Machine-learning estimates, not calculations

formula & symmetry & case & theory & remark & result \\
\hline
C & Fd-3m & N on C's site next to Ti on C's site & ML-predicted HSE06 & shallow levels aren't counted & charge-state transition level (+/0) under the CBM 2.15 eV \\
α-Ge & - & Sb–W complex ($\mathrm{Sb_{Ge}}$–$\mathrm{W_{Ge}}$) & ML-predicted HSE06 & shallow levels aren't counted & charge-state transition level (+/0) referenced to the VBM 0.7 eV \\
beta-Ga$_2$O$_3$ & - & Be–Ni complex ($\mathrm{Be_{Ga}}$–$\mathrm{Ni_{i}}$) & estimated HSE06 & shallow levels aren't counted & charge-state transition level (2+/+) referenced to the VBM 0.21 eV \\
zinc blende boron nitride & - & S substituting for N adjacent to Zn substituting for B & ML-predicted HSE06 & - & binding energy E$_b$ for $\mathrm{S_{N}}^{+}$ + $\mathrm{Zn_{B}}^{0}$ → ($\mathrm{S_{N}}$–$\mathrm{Zn_{B}}$)$^{+}$ (isolated defects minus complex) 0.27 eV \\
anatase TiO$_2$ & I4$_1$/amd, No. 141 & Al–W complex ($\mathrm{Al_{Ti}}$–$\mathrm{W_{Ti}}$) & ML-HSE06 & - & binding energy E$_b$ for $\mathrm{Al_{Ti}}^{+}$ + $\mathrm{W_{Ti}}^{2+}$ → ($\mathrm{Al_{Ti}}$–$\mathrm{W_{Ti}}$)$^{3+}$ (isolated defects minus complex) 0.03 eV \\
SiC & F-43m, No. 216 & $\mathrm{Va_{Si}}$-mediated $\mathrm{Sc_{Si}}$ diffusion, 3C, q = -2 & ML-predicted r2SCAN & - & migration barrier 3.84 eV \\
InGaZnO4 & P2/m & As on In's site next to Si on In's site, an ordered alloy & surrogate HSE06 & - & binding energy E$_b$ for $\mathrm{As_{In}}^{2+}$ + $\mathrm{Si_{In}}^{+}$ → ($\mathrm{As_{In}}$–$\mathrm{Si_{In}}$)$^{3+}$ (isolated defects minus complex) -0.11 eV \\
zinc-blende GaAs & - & F–vacancy complex ($\mathrm{F_{As}}$–$\mathrm{Va_{As}}$) & ML-HSE06 & - & binding energy E$_b$ for $\mathrm{F_{As}}^{0}$ + $\mathrm{Va_{As}}^{-}$ → ($\mathrm{F_{As}}$–$\mathrm{Va_{As}}$)$^{-}$ (isolated defects minus complex) 0.97 eV \\
α-quartz SiO2 & P3221 & Sc on Si's site next to Se on O's site & surrogate HSE06 & shallow levels aren't counted & charge-state transition level (2+/+) referenced to the VBM 1.29 eV \\
zinc-blende GaP & F-43m, No. 216 & Zr–vacancy complex ($\mathrm{Zr_{Ga}}$–$\mathrm{Va_{Ga}}$) & estimated HSE06 & - & binding energy E$_b$ for neutral defects (isolated defects minus complex) 2.05 eV \\
CaF2 & Fm-3m & Y migration by the interstitial mechanism, fluorite-type, charge +1 & ML-r2SCAN & - & migration barrier 1.73 eV \\
β-Si$_3$N$_4$ & P6$_3$/m, No. 176 & Mg–Li complex ($\mathrm{Mg_{Si}}$–$\mathrm{Li_{i}}$) & ML-HSE06 & shallow levels aren't counted & charge-state transition level (+/0) referenced to the VBM 0.06 eV \\
Al$_2$O$_3$ & C2/m, No. 12 & diffusion of interstitial As, θ-phase, q = +3 & ML-predicted HSE06 & - & migration barrier 1.16 eV \\
Sc$_2$O$_3$ & Ia-3, No. 206 & diffusion of interstitial Bi, bixbyite, q = +5 & ML-estimated r2SCAN & - & migration barrier 2.48 eV \\
molybdenite (MoS$_2$) & P6$_3$/mmc, No. 194 & In–vacancy complex ($\mathrm{In_{Mo}}$–$\mathrm{Va_{Mo}}$) & ML-estimated HSE06 & shallow levels aren't counted & charge-state transition level (−/2−) referenced to the VBM 0.45 eV \\
monoclinic ZrO$_2$ & P2$_1$/c, No. 14 & Al–N complex ($\mathrm{Al_{Zr}}$–$\mathrm{N_{i}}$) & surrogate HSE06 & shallow levels aren't counted & charge-state transition level (2+/+) referenced to the VBM 1.67 eV \\
HfZrO$_4$ & Pc, No. 7 & P–S complex ($\mathrm{P_{Zr}}$–$\mathrm{S_{O}}$), ordered alloy phase & estimated HSE06 & shallow levels aren't counted & charge-state transition level (3+/+) referenced to the VBM 2.03 eV \\
wurtzite AlN & P63mc & Fe on Al's site next to a vacancy of N & surrogate HSE06 & shallow levels aren't counted & charge-state transition level (−/2−) referenced to the VBM 5.07 eV \\
tetragonal rutile SnO$_2$ & - & Li–Sb complex ($\mathrm{Li_{Sn}}$–$\mathrm{Sb_{Sn}}$) & ML-estimated HSE06 & - & binding energy E$_b$ for Fermi energy at the valence band edge (isolated defects minus complex) -0.01 eV \\
HfO$_2$ & Pca2$_1$, No. 29 & Re–Sc complex ($\mathrm{Re_{Hf}}$–$\mathrm{Sc_{Hf}}$) & ML-estimated HSE06 & shallow levels aren't counted & charge-state transition level (5−/6−) referenced to the VBM 5.77 eV \\
zircon-type ZrSiO$_4$ & - & Ga–Mn complex ($\mathrm{Ga_{Si}}$–$\mathrm{Mn_{Si}}$) & ML-HSE06 & shallow levels aren't counted & charge-state transition level (2−/3−) referenced to the VBM 4.44 eV \\
NiSi & Pnma & Ga migration by the vacancy mechanism, orthorhombic, on Ni's site, paired with a vacancy of Ni & ML-predicted r2SCAN & - & migration barrier 2.38 eV \\
rhombohedral LaAlO$_3$ & - & I–Sr complex ($\mathrm{I_{O}}$–$\mathrm{Sr_{La}}$) & ML-HSE06 & - & binding energy E$_b$ for neutral defects (isolated defects minus complex) 5.48 eV \\
cubic Y$_2$O$_3$ & Ia-3, No. 206 & Ti–O complex ($\mathrm{Ti_{Y}}$–$\mathrm{O_{i}}$) & ML-HSE06 & - & binding energy E$_b$ for neutral defects (isolated defects minus complex) 1.99 eV \\